Formula, Symmetry, Case, Theory, Remark, Result
NbCu₂KSe₄, "Ama2, #40", Cu_K defect, ML-HSE06, further charges may be stable, E(0/1−) - E_VBM 2.19 eV
BiNd₂O₂, "Cmce, #64", -, ML-r2SCAN+rVV10, -, bulk modulus K 73 GPa
PbBeNi₂, "P4/nmm, #129", -, ML-r2SCAN, -, predicted VBM–CBM gap 0.00 eV
amorphous Si63Sr23Sc14 oxide, -, -, ML-r2SCAN, a learned potential made the glass, formation energy per atom -3.14 eV atom⁻¹
a-As₀.₂₃Sb₀.₁₅P₀.₀₆Te₀.₅₆, -, -, ML-r2SCAN with HSE06's shift, a learned potential made the glass; this method failed a lab check, predicted E_Tauc 0.60 eV
SbNaTe₂, "P2/m, #10", -, ML-r2SCAN+rVV10, -, effective hole mass 0.52 mₑ
AlZn₂CuS₄, "I4̄2m, #121", Mg_Al defect, ML-r2SCAN with HSE06 band edges, further charges may be stable, E(0/1−) - E_VBM 0.43 eV
Cs4MgI6, Im-3m, -, ML-r2SCAN+rVV10, -, effective hole mass 2.26 mₑ
ZnP4, P41212, S on P's site, ML-DD-RSH-CAM, further charges may be stable, E(0/1−) - E_VBM 1.24 eV
lead metastannate/CaHf₀.₂₅Sn₀.₇₅O₃ heterojunction grown on PbSnO₃(001), -, -, an ML model of a dielectric-dependent hybrid + spin-orbit coupling, this method failed a lab check, valence band discontinuity ΔE_v (positive if higher in PbSnO₃) 1.19 eV
P6/mmm YGa2(0001) on Fm-3m CsF(100), -, -, ML-r2SCAN+rVV10 with HSE06 band edges, this method failed a lab check, n-type barrier height 0.69 eV
As₄S₄ (tetraarsenic tetrasulfide), "P2₁/c, #14", Ge_As defect, "an ML model of the study of a defect (r2SCAN+rVV10, against HSE06's band edges)", further charges may be stable, "energy of formation of the defect with the Fermi energy at the gap centre, in the growth limit that favours it 0.90 eV"
monoclinic Pd₇Se₂(001)/cubic barium oxide (100) contact, -, -, ML-r2SCAN+rVV10 with HSE06 band edges, this method failed a lab check, n-type barrier height 1.48 eV
In₀.₁₂₅Ga₀.₈₇₅As₀.₈₁₂₅Sb₀.₁₈₇₅/HgZnS (37.5% Hg) heterojunction grown on InP(001), -, -, ML-HSE06 + spin-orbit coupling, this method failed a lab check, valence band discontinuity ΔE_v (positive if higher in In₀.₁₂₅Ga₀.₈₇₅As₀.₈₁₂₅Sb₀.₁₈₇₅) 1.03 eV
amorphous Ge16Si15Te69, -, -, ML-r2SCAN+D3, a learned potential made the glass, formation energy per atom 0.05 eV atom⁻¹
Ga₂HfAl₃, "P6̄m2, #187", -, ML-r2SCAN, -, electron-phonon resistivity at 300 K 16.8 uOhm cm
Ti3Re23Al3, R3m, -, ML-r2SCAN, -, bulk modulus K 311 GPa
"silicon(111) contacted by Mg₂Au, with W segregation", -, -, ML-r2SCAN, -, interface energy 0.93 J/m^2
PuSiPO, "Pmc2₁, #26", -, ML-r2SCAN, -, rigidity modulus 48.3 GPa
ZnBa₂As₂, "Cmc2₁, #36", -, ML-r2SCAN and r2SCAN+rVV10, -, static dielectric constant ε_0 18.6
SrBa₅O₆, "C2/m, #12", "Cl_O defect, growth conditions most conducive to defect formation", ML-r2SCAN with HSE06 band edges, further charges may be stable, formation energy (E_F = E_g/2) -0.32 eV
tetragonal Sm₂O₂Te(103)/orthorhombic strontium pyroniobate (010) heterojunction, -, -, ML-r2SCAN+rVV10 with HSE06 band edges, 4f levels left out, valence band discontinuity ΔE_v (positive if higher in Sm₂O₂Te) 3.54 eV
silver(111) in contact with titanium carbide (001), -, -, ML-r2SCAN+rVV10, this method failed a lab check, work of separation 1.65 J/m^2
hexagonal Nb₄AlC₃(0001)/monoclinic bismuth scandate (010) contact, -, -, ML-r2SCAN+rVV10 with HSE06 band edges, this method failed a lab check, n-type barrier height 0.85 eV